crystal & theory & remark & result \\
\hline
Si0.0625Ge0.9375/Zn0.1875Mg0.8125S0.875Se0.125 on Si0.625Ge0.375(001) & ML-HSE06 + SOC & this method failed a lab check & valence band offset E$_v$(Si$_{0.0625}$Ge$_{0.9375}$) − E$_v$(Zn$_{0.1875}$Mg$_{0.8125}$S$_{0.875}$Se$_{0.125}$) 2.5 eV \\
In0.5Ga0.5As0.75Sb0.25/In0.3125Al0.6875As0.875Sb0.125 on GaAs(001) & ML-HSE06 + SOC & this method failed a lab check & valence band offset E$_v$(In$_{0.5}$Ga$_{0.5}$As$_{0.75}$Sb$_{0.25}$) − E$_v$(In$_{0.3125}$Al$_{0.6875}$As$_{0.875}$Sb$_{0.125}$) 0.5 eV \\
In0.1875Al0.25Ga0.5625As/AlSb on InP(001) & ML-HSE06 + SOC & this method failed a lab check & valence band offset E$_v$(In$_{0.1875}$Al$_{0.25}$Ga$_{0.5625}$As) − E$_v$(AlSb) -0.5 eV \\
In$_{0.4375}$Ga$_{0.5625}$As/Al$_{0.4375}$Ga$_{0.5625}$Sb heterostructure, strained to GaSb (001) & ML-HSE06 + SOC & this method failed a lab check & valence band offset E$_v$(In$_{0.4375}$Ga$_{0.5625}$As) − E$_v$(Al$_{0.4375}$Ga$_{0.5625}$Sb) -0.2 eV \\